Estimated by a model fitted to DFT

CdZnTe2 (100) [zincblende (110)] on a B6As (10-11) substrate was studied in surrogate r²SCAN+rVV10, where its W_sep equals 1.41 J/m^2. Within surrogate r²SCAN+rVV10, Cr2AlC (10-10) on a CrSb (10-10) substrate is found to have a W_sep of 1.35 J/m^2. YPd3 (111) on a TaNi3 (100) substrate was studied in surrogate r²SCAN+rVV10, where its W_sep equals 3.81 J/m^2. Within surrogate r²SCAN+rVV10, V (110) in contact with HfSiO4 (101) (zircon structure) (remark: this method failed a lab check: a work of adhesion's change between two substrates) is found to have a W_sep of 2.03 J/m^2. Within surrogate r²SCAN+rVV10, CuAu (001) on an Au (111) substrate is found to have a W_sep of 2.99 J/m^2. Ta2AlC (0001) on a Nb3Sn (100) substrate was studied in surrogate r²SCAN+rVV10, where its W_sep equals 4.55 J/m^2. Ti (0001) on a CaNb2O4 (010) substrate was studied in surrogate r²SCAN+rVV10 (remark: this method failed a lab check: work of separation), where its W_sep equals 1.28 J/m^2. HoTl (100) on an α-W (110) substrate was studied in surrogate r²SCAN+rVV10, where its W_sep equals 3.54 J/m^2.